Estimates from a network trained on simulations for materials that may not exist.

In2 Ni1 Pt2 Sb1 Zr3 (space group Imm2, #44) / ML-DFT (r2SCAN) / D_calc: 10 g/cc
Mg1 O16 Zn7 (space group Cmmm, #65) / ML-r²SCAN+rVV10 / D_calc: 5.3 g/cc
Hf8 Pt3 W5 (space group Pmmm, #47) / ML-DFT (r2SCAN) / D_calc: 17 g/cc
Rh3 Zn1 Zr2 (space group Cmmm, #65) / ML-DFT (r2SCAN) / D_calc: 10 g/cc
Mn4 Pt1 Ru3 Ta1 V1 (space group P4̄m2, #115) / ML-DFT (r2SCAN) / D_calc: 11 g/cc
Ga1 Pd9 Sb2 (space group P4/mmm, #123) / ML-DFT (r2SCAN) / D_calc: 11 g/cc
C1 P1 Sb2 Zr4 (space group P3̄m1, #164) / ML-DFT (r2SCAN) / D_calc: 6.9 g/cc
BaAsO2Br (space group Cmcm) / ML-r²SCAN+rVV10 / D_calc: 5.2 g/cc
Cl1 Co1 O2 Sn1 (space group I4mm, #107) / ML-HSE06+D3 / D_calc: 5.5 g/cc
Mg1 Mn2 N4 Sc1 (space group Imma, #74) / ML-DFT (r2SCAN) / D_calc: 5.0 g/cc
Cr2 Mo8 Sc1 (space group C2/m, #12) / ML-DFT (r2SCAN) / D_calc: 8.9 g/cc
C2 Lu1 Ti3 (space group P4₃32, #212) / ML-DFT (r2SCAN) / D_calc: 6.5 g/cc
Al1 Ca5 Ga2 Mg5 (space group I4/mmm, #139) / ML-DFT (r2SCAN) / D_calc: 2.4 g/cc
Ba2 O1 Ti6 (space group P4/mnc, #128) / ML-DFT (r2SCAN) / D_calc: 4.8 g/cc
Ge3 Pd1 Pt4 Sr2 (space group P4̄m2, #115) / ML-DFT (r2SCAN) / D_calc: 11 g/cc
N3 O2 P1 Sc2 Sr1 (space group Fmm2, #42) / ML-DFT (r2SCAN) / D_calc: 4.3 g/cc
Au3 In3 Mg5 Pd10 (space group P1, #1) / ML-DFT (r2SCAN) / D_calc: 10 g/cc
V2CoGa (space group P4bm) / ML-DFT (r2SCAN) / D_calc: 7.6 g/cc
W3Ir4Al (space group Pmma) / ML-DFT (r2SCAN) / D_calc: 19 g/cc
B8 Mo7 Ta1 Ti16 (space group Cc, #9) / ML-DFT (r2SCAN) / D_calc: 6.6 g/cc
C1 In2 Nb3 (space group P4₁32, #213) / ML-DFT (r2SCAN) / D_calc: 8.7 g/cc
In15 S8 Se16 W1 (space group Cm, #8) / ML-r²SCAN+rVV10 / D_calc: 4.6 g/cc
Ag2 Sn6 Sr5 Te3 (space group I4/mmm, #139) / ML-DFT (r2SCAN) / D_calc: 5.8 g/cc
Au5 Nb3 (space group P2₁/c, #14) / ML-DFT (r2SCAN) / D_calc: 15 g/cc
InBSeS2 (space group Cmc21) / ML-HSE06+D3 / D_calc: 4.4 g/cc
CoGe₃H₃C₅O₄ (space group P2, #3) / ML-r²SCAN+rVV10 / D_calc: 3.1 g/cc
Co2 N6 O1 Ra6 (space group R3̄, #148) / ML-DFT (r2SCAN) / D_calc: 7.9 g/cc
Cu4 La2 Si4 Y1 (space group Immm, #71) / ML-DFT (r2SCAN) / D_calc: 6.0 g/cc
C6 Nb2 Y3 (space group I4/mmm, #139) / ML-DFT (r2SCAN) / D_calc: 5.7 g/cc
Ca1 S6 Ta2 (space group C2/m, #12) / ML-r²SCAN+rVV10 / D_calc: 4.8 g/cc
Ni3SiS5 (space group P3m1) / ML-r²SCAN+rVV10 / D_calc: 4.2 g/cc
Al2 Bi1 Ga1 In2 O7 (space group I4̄, #82) / ML-DFT (r2SCAN) / D_calc: 5.8 g/cc